Approximate values: calculated results with some random noise added.

For an interfacial Sc impurity occupying the Al, Ga or In site in the In0.5Al0.5As-on-In0.5Ga0.5As(001) heterostructure (at a coverage of 1.44 × 10¹⁴ atoms cm⁻²), the approximate DFT (r2SCAN) segregation energy (from the interior of In0.5Al0.5As) is 0.0 eV.
For the B-on-Al or B-on-Ga substitutional defect at the interface of Al0.25Ga0.75As on (001) GaAs (at a coverage of 1.56 × 10¹⁴ atoms cm⁻²), the approximate hybrid DFT (HSE06) segregation energy (from the interior of GaAs) is 0.07 eV.
Approximate hybrid DFT (HSE06) | Zn on Ga's site next to interstitial Li in zinc-blende GaAs (F-43m) | binding energy (positive if they attract) (between neutral defects) | 2.03 eV
Method: approximate r2SCAN (Ansatz, unrelaxed); property: shift of the electron barrier; structure: the B-doped a-Ni0.50Si0.50/Si contact (sample 1, dopant on Si site 1 in plane 3, with 4 Si neighbors); value: about 0.20 eV.
Question: For Zn in place of Al or Ga at the interface of Al0.25Ga0.75As on GaAs(001) (1.56×10¹⁴ per cm²), what is the energy relative to the main interface site (in place of Ga, in the interior of GaAs) in approximate DFT (r2SCAN)? Answer: -0.02 eV.
The approximate dielectric-dependent hybrid with spin–orbit coupling result for the electron barrier from the first layer into the second of the PbZrO3/Ba0.5Sr0.5Zr0.25Sn0.75O3 heterojunction on Ba0.5Sr0.5Zr0.25Sn0.75O3(001) (remark: this method failed a lab check: barrier for electrons) is -0.21 eV.
In the approximate DFT (r2SCAN) description of the Vac(As) defect in c-BAs (remark: v_As(+1) can rearrange into a lower defect; v_As(0) can rearrange into a lower defect), the transition level above valence band (+1/0) is about 0.69 eV.
The value we adopt for the approximate r2SCAN+rVV10 with HSE06 band edges hole barrier from the lower sheet into the upper of a bilayer with W0.5Mo0.5S2 on top of PtTe2 (remark: this method failed a lab check: barrier for holes) is about 1.15 eV.
The electron barrier from the lower sheet into the upper that approximate r2SCAN+rVV10 with HSE06 band edges assigns to a bilayer with MoSeS on top of PtSTe is about -0.13 eV.
The approximate DFT (r2SCAN) prediction for the solute-vacancy binding energy (positive if they attract) of migration of the Nb(Au)–Vac(Au) pair in Au is about 0.1 eV.
Approximate DFT (r2SCAN) | the Y(Al)–N(i) complex in AlN | metastable transition level above valence band (-2/-3) | 3.8 eV
For the lowest energy found relative to the nearest pair (charge -1, 4.52 Å apart) for the Ba(Hf)–F(O) complex in monoclinic HfO2, the approximate DFT (r2SCAN) value is 0.71 eV.
If you need the segregation energy (from the interior of InP) for the O-on-As or O-on-P substitutional defect at the interface of In0.5Ga0.5As on (001) InP (at a coverage of 1.43 × 10¹⁴ atoms cm⁻²), approximate hybrid DFT (HSE06) gives about 0.0 eV.
Entry for the H(i)–N(i) complex in m-HfO2 (remark: H_i–N_i can rearrange into a lower defect): approximate hybrid DFT (HSE06) metastable transition level above valence band (0/-1) = about 4.0 eV.
For a bilayer with SnS2 on top of CdPSe3, we find the approximate r2SCAN+rVV10 with HSE06 band edges electron barrier from the lower sheet into the upper to be about -0.70 eV.
Result for Cl as an interstitial at the interface of Ge on Si0.25Ge0.75(001) (1.59×10¹⁴ per cm²) (remark: another sort of site lies lower; the alloy is an ordered stand-in), approximate hybrid DFT (HSE06) level, partition energy (inside Ge less inside Si0.25Ge0.75): 0.3 eV.
